| formula | symmetry | method | net spin moment [μB/atom] |
|---|---|---|---|
| CaZnCd | P63mc | ML-r²SCAN | 0.00 |